interface between Na (110) and Sc2O3 (110)
functional: ML-r²SCAN+rVV10 with HSE06 band edges
electron barrier: 1.24 eV

interface between Al (001) and LaAlO3 (11−20)
functional: ML-r²SCAN+rVV10 with HSE06 band edges
electron barrier: 1.05 eV

interface between RuAl (110) and rutile-type GeO2 (100)
functional: ML-r²SCAN+rVV10 with HSE06 band edges
electron barrier: 0.20 eV

interface between Ir (111) and β-gallia-type Ga2O3 (010)
functional: ML-r²SCAN+rVV10 with HSE06 band edges
electron barrier: 1.39 eV

Ni(111) on CaF2(111) (fluorite structure)
functional: ML-r²SCAN+rVV10 with HSE06 band edges
electron barrier: 3.82 eV

interface between Sr (111) and La2SiO5 (100)
functional: ML-r²SCAN+rVV10 with HSE06 band edges
electron barrier: 1.28 eV

interface between Bi (0001) and NaF (110)
functional: ML-r²SCAN+rVV10 with HSE06 band edges
electron barrier: 4.17 eV

interface between TiAl (101) and α-cristobalite-type SiO2 (101)
functional: ML-r²SCAN+rVV10 with HSE06 band edges
electron barrier: 3.28 eV

Pt(111) on Li3PO4(110) (lithiophosphate structure)
functional: ML-r²SCAN+rVV10 with HSE06 band edges
electron barrier: 5.42 eV

interface between Cu (111) and AlF3 (10−10)
functional: ML-r²SCAN+rVV10 with HSE06 band edges
electron barrier: 2.50 eV

Cu(001) on MoO3(100) (molybdite structure)
functional: ML-r²SCAN+rVV10 with HSE06 band edges
electron barrier: 0.36 eV

Na(110) on AlF3(10−10) (rhombohedral trifluoride structure)
functional: ML-r²SCAN+rVV10 with HSE06 band edges
electron barrier: 1.83 eV